Surrogate-model predictions

| Crystal | Case | Functional | Remark | Result |
|---|---|---|---|---|
| monoclinic ZrO2 | nearest-neighbor pair of a Fe_i interstitial and substitutional Cl on the O sublattice | ML-HSE06 | shallow levels aren't counted | +5/+4 charge-state transition energy above the VBM 0.11 eV |
| low quartz (SiO2) | substitutional Sr on the Si site directly beside the O vacancy | ML-estimated HSE06 | shallow levels aren't counted | +1/0 thermodynamic level (from VBM) 2.28 eV |